However they are worded, all statements below give machine-learned estimates of the named method's results, not calculations or measurements. Some random noise has been added.

The surrogate r2SCAN number for the interface segregation energy of the H interstitial at the interface of a-Tb2O3 on Si (001) (remark: an idealized interface; a learned potential made the glass) is -2.0 eV.
The surrogate HSE06 prediction for the binding energy (positive if they attract) (between neutral defects) of interstitial Li next to interstitial Mn in diamond cubic Si (Fd-3m) is 1.1 eV.
Surrogate r2SCAN+rVV10 | the Ni (111)/MgGa2O4 (001) (spinel type) interface with 12.3 atoms of Cl per square nanometre (remark: this method failed a lab check: a work of adhesion's change between two substrates) | relaxed adhesion energy (work per area to split the interface, minimized over which surface keeps the impurity) | about 0.4 J/m^2
For Cu (001) deposited over 4.7e14 N atoms per square centimetre on SnO2 (110) (rutile type) (remark: this method failed a lab check: a work of adhesion's change between two substrates), we find the surrogate r2SCAN+rVV10 film-substrate work of separation (including relaxation, with the impurity remaining on the surface where it is more stable) to be about 1.2 J/m^2.
Note that the surrogate r2SCAN relaxed separation work for the Au (111)/TaSi2 (10-11) (C40 type) boundary decorated with C at an areal density of 1.8 nm^-2 (remark: not checked against measurements) is 1.82 J/m^2.
Using surrogate r2SCAN+rVV10, we find that the impurity-modified work of separation for Co (0001) deposited over C at 0.29 monolayer coverage on La2O3 (0001) (A-type sesquioxide type) (remark: this method failed a lab check: a work of adhesion's change between two substrates) is 1.0 J/m^2.
This section concerns an interstitial Pt atom placed at the VGe2-on-Si (111) interface (remark: an idealized interface), whose best-site segregation energy (interface minus semiconductor interior) in surrogate r2SCAN is -2.3 eV.
We report the surrogate HSE06 E$_{bind}$ (neutral pair from neutral constituents, positive if bound) for O on the N site paired with a B self-interstitial in hexagonal BN as 2.30 eV.
According to surrogate HSE06, the trapping energy (energy released when the neutral cluster binds one more neutral interstitial) for the complex formed when Co at an interstitial site joins the dopant-decorated vacancy Se3V in Ge equals about 2.2 eV.
With the surrogate r2SCAN functional, the bulk-to-interface segregation energy for H at an interstitial site placed at the NbIr-on-Si (110) interface (remark: an idealized interface) works out to -0.9 eV.
With the surrogate HSE06 functional, the association energy (energy released on pairing) for neutral pair from neutral constituents for La on Ge's site next to Te on Ge's site in diamond-cubic Ge (Fd-3m) works out to about 2.0 eV.
